These calculated values have been blurred a little, so none is exact

1. α-quartz SiO2 (P3221), Ge on Si's site next to interstitial Cu: approximate HSE06 (remark: the host may rearrange around Ge_Si–Cu_i(-1)) (+/-) thermodynamic transition level above the valence band edge 5.17 eV
2. zinc blende ZnS, Brᵢ diffusion, q = -1: approximate r²SCAN energy barrier for three-dimensional migration 0.59 eV
3. beta-Ga2O3 (C2/m), Ge on Ga's site next to N on O's site: approximate HSE06 pairing energy (> 0 is attractive) for (Ge_Ga-N_O)[0] formed from Ge_Ga[+] + N_O[-] 1.35 eV
4. α-Al2O3 (R-3c), C on O's site next to interstitial H: approximate HSE06 (remark: C_O–H_i(+5) may not be converged; the host may rearrange around C_O–H_i(+5); C_O(+4) may not be converged) pairing energy (> 0 is attractive) for (C_O-Hᵢ)[5+] formed from C_O[4+] + Hᵢ[+] -0.78 eV
5. GaN (gallium nitride), P_N–C_N pair: approximate HSE06 pairing energy (> 0 is attractive) for Fermi energy at the conduction band edge -0.02 eV
6. InGaZnO₄ (IGZO) (P2/m, No. 10), Fᵢ–Hf_In pair, modeled as an ordered alloy: approximate HSE06 (remark: Hf_In–F_i(+2) can rearrange into a lower defect; the host may rearrange around Hf_In–F_i(+1); Hf_In–F_i can rearrange into a lower defect) (2+/+) thermodynamic transition level above the valence band edge 0.5 eV
7. monoclinic hafnium oxide, Oᵢ–Sn_Hf pair: approximate HSE06 (+/0) thermodynamic transition level above the valence band edge 1 eV
8. rutile tin dioxide (P4₂/mnm, No. 136), Hᵢ–V_Sn pair: approximate HSE06 (remark: v_Sn–H_i can rearrange into a lower defect) (2-/3-) thermodynamic transition level below the conduction band edge 0.78 eV
9. diamond cubic Si (Fd-3m), Au on Si's site next to N on Si's site: approximate HSE06 pairing energy (> 0 is attractive) for neutral defects 1.72 eV
10. zinc blende Si₀.₅Ge₀.₅, Sb_Si–P_Ge pair, modeled as an ordered alloy: approximate HSE06 pairing energy (> 0 is attractive) for neutral defects 0.27 eV
11. AlN (aluminum nitride), V_N–Li_Al pair: approximate HSE06 (2+/+) thermodynamic transition level above the valence band edge 0.09 eV
12. 2H-WS2 (P63/mmc), Cl on S's site next to Re on W's site: approximate HSE06 (remark: at or just beyond a band edge in HSE06) (2+/+) thermodynamic transition level above the valence band edge 0.19 eV
13. rutile titanium dioxide, Bᵢ diffusion, q = +3: approximate r²SCAN migration energy (Em) parallel to [0 0 1] 0.83 eV
14. 4H-SiC (P63mc), Mg on Si's site next to a vacancy of Si: approximate HSE06 (remark: Mg_Si–v_Si can rearrange into a lower defect; v_Si can rearrange into a lower defect) pairing energy (> 0 is attractive) for Fermi energy at the valence band edge 1.53 eV
15. 2H-WSe2 (P63/mmc), N on Se's site next to interstitial H: approximate HSE06 pairing energy (> 0 is attractive) for (N_Se-Hᵢ)[0] formed from N_Se[-] + Hᵢ[+] 2.22 eV
16. Ru (ruthenium), Mo–vacancy pair moving on the Ru sublattice: approximate r²SCAN energy barrier for three-dimensional migration 2.24 eV